Estimated by a model fitted to DFT

crystal & method & remark & work of separation [J/m²] \\
\hline
R-3c LaCuO$_3$ (01-12)/Pm-3m VRh$_3$ (100) interface & ML-r2SCAN+rVV10 & - & 5.3 \\
Pnma Pt$_3$Ge$_2$ (101)/Pnma Ni$_2$Ge (100) interface & ML-r2SCAN+rVV10 & - & 2.4 \\
Fd-3m Ti$_2$C (111)/Pmmn Ag$_3$Sn (100) interface & ML-r2SCAN+rVV10 & - & 3.5 \\
Pm-3m Ba3SnO(100) on P4/mmm CoPt(001) & ML-r2SCAN+rVV10 & - & 2.6 \\
Fm-3m SnTe (111)/Pnma YCuS$_2$ (001) interface & ML-r2SCAN+rVV10 & - & 0.4 \\
P4/nmm ZrS (001)/P6$_3$/mmc WB$_2$ (0001) interface & ML-r2SCAN+rVV10 & - & 2.7 \\
P2$_1$/m Ta$_2$Se$_3$ (10-1)/Pm-3m ThTe (110) interface & ML-r2SCAN+rVV10 & - & 1.2 \\
Pnma SrRuO$_3$ (010)/Fm-3m ScS (100) interface & ML-r2SCAN+rVV10 & - & 3.1 \\
Pmmn Cu$_3$Sn (100)/Pm-3m ZrRu (110) interface & ML-r2SCAN+rVV10 & - & 3.3 \\
C2/c Cu$_6$Sn$_5$ (110)/Fm-3m NbN (100) interface & ML-r2SCAN+rVV10 & - & 1.4 \\
Cmmm Nb5B6(010) on Fm-3m NaBr(100) & ML-r2SCAN+rVV10 & this method failed a lab check: work of separation & 0.6 \\
P-4m2 AlInAs$_2$ (001) [zincblende (100)]/Cmcm Sr$_3$Sn$_2$O$_7$ (100) interface & ML-r2SCAN+rVV10 & - & 1 \\
P4$_1$2$_1$2 SiO$_2$ (001)/P2$_1$/m TiS$_3$ (001) interface & ML-r2SCAN+rVV10 & - & 0.4 \\
P-6m2 WC (10-10)/Pnma BeAl$_2$O$_4$ (100) interface & ML-r2SCAN+rVV10 & this method failed a lab check: work of separation & 1.2 \\
Sb (0001) on top of RuO$_2$ (100) & ML-r2SCAN+rVV10 & this method has passed no lab check, and failed one on pairs that react & 0.7 \\
P-43m Cu$_3$VS$_4$ (100)/Immm Rb$_2$PtS$_2$ (001) interface & ML-r2SCAN+rVV10 & - & 1.1 \\